Estimated by a model fitted to DFT

| formula | case | theory | binding energy (positive if they attract) (Fermi level at mid-gap) [eV] |
|---|---|---|---|
| ferroelectric orthorhombic HfO2 | single Cu atom replacing Hf in the first coordination shell of one Re atom in place of a host Hf atom | ML-HSE06 | 0.95 |